Surrogate-model predictions

With ML-estimated r2SCAN+rVV10, we obtain for the Ni3C (10-14)/rhombohedral BaTiO3 (11-20) interface (remark: this method failed a lab check: work of separation) a work of separation per unit area of 1.46 J m-2.

With ML-estimated r2SCAN+rVV10, we obtain for the TaO2 (100)/Li (100) interface a work of separation per unit area of 1.21 J m-2.

With ML-estimated r2SCAN+rVV10, we obtain for I-42m NiSi3P4(100) on Pna21 MgSiN2(010) a work of separation per unit area of 1 J m-2.

With ML-estimated r2SCAN+rVV10, we obtain for Fm-3m Pb(100) on P-4m2 AlInAs2(100) [zincblende (110)] (remark: this method failed a lab check: work of separation) a work of separation per unit area of 0.7 J m-2.

Calculations on I-4 Ti3Ge(110) on Pm-3m PdCu3(110) with ML-estimated r2SCAN+rVV10 yield a work of separation per unit area of 3.58 J m-2.

Calculations on the TaMoN (001)/Dy2O2Te (101) interface with ML-estimated r2SCAN+rVV10 (remark: this method failed a lab check: work of separation) yield a work of separation per unit area of 1.14 J m-2.

Calculations on the MoSi2 (001)/K2S3 (110) interface with ML-estimated r2SCAN+rVV10 (remark: this method failed a lab check: work of separation) yield a work of separation per unit area of 0.6 J m-2.

With ML-estimated r2SCAN+rVV10, we obtain for MoN (10−10) (δ-MoN structure) with a Hf (0001) overlayer (remark: this method has passed no lab check, and failed one on pairs that react) an interface separation energy of 4.33 J m-2.

With ML-estimated r2SCAN+rVV10, we obtain for P63/mmc V2AlC(0001) on R-3 ZnTiO3(0001) (remark: this method failed a lab check: work of separation) a work of separation per unit area of 3.07 J m-2.

Calculations on the BeF2 (10-11)/MgV2O6 (10-1) interface with ML-estimated r2SCAN+rVV10 yield a work of separation per unit area of 0.87 J m-2.

Calculations on HfSi (111) (FeB structure) with a Pb (111) overlayer with ML-estimated r2SCAN+rVV10 (remark: this method has passed no lab check, and failed one on pairs that react) yield an interface separation energy of 1.42 J m-2.

Calculations on the MgO (100)/PtP2 (100) interface with ML-estimated r2SCAN+rVV10 yield a work of separation per unit area of 0.63 J m-2.

Calculations on the TiIr3 (111)/Li2Te (111) interface with ML-estimated r2SCAN+rVV10 (remark: this method failed a lab check: work of separation) yield a work of separation per unit area of 1.16 J m-2.

Calculations on the CaCrO4 (101)/LaOF (100) interface with ML-estimated r2SCAN+rVV10 yield a work of separation per unit area of 1.1 J m-2.

With ML-estimated r2SCAN+rVV10, we obtain for Fm-3m Ni(100) on Fm-3m Ca(110) a work of separation per unit area of 2.62 J m-2.

With ML-estimated r2SCAN+rVV10, we obtain for I4/m Ti4O5(101) on I4/mcm Ta5Ge3(110) a work of separation per unit area of 3.48 J m-2.

Calculations on I4/m Ti5Te4(100) on Fm-3m Ag(111) with ML-estimated r2SCAN+rVV10 yield a work of separation per unit area of 0.71 J m-2.

Calculations on the YPtSb (110)/RbBr (110) interface with ML-estimated r2SCAN+rVV10 yield a work of separation per unit area of 0.82 J m-2.

With ML-estimated r2SCAN+rVV10, we obtain for Fd-3m MgCu2(100) on P63/mmc Ti(10-10) a work of separation per unit area of 3.38 J m-2.

With ML-estimated r2SCAN+rVV10, we obtain for the YPd3 (111)/Al (100) interface a work of separation per unit area of 3.11 J m-2.

With ML-estimated r2SCAN+rVV10, we obtain for Cmce KO(111) on R-3c Ga2O3(01-12) a work of separation per unit area of 0.57 J m-2.

With ML-estimated r2SCAN+rVV10, we obtain for the Zr2InN (0001)/V3B2 (201) interface a work of separation per unit area of 4.4 J m-2.

With ML-estimated r2SCAN+rVV10, we obtain for MgCO3 (10−14) (calcite structure) with a Zr (0001) overlayer (remark: this method failed a lab check: a work of adhesion's change between two substrates) an interface separation energy of 0.91 J m-2.

With ML-estimated r2SCAN+rVV10, we obtain for the PdSi (101)/AlB2-type YSi2 (11-20) interface a work of separation per unit area of 2 J m-2.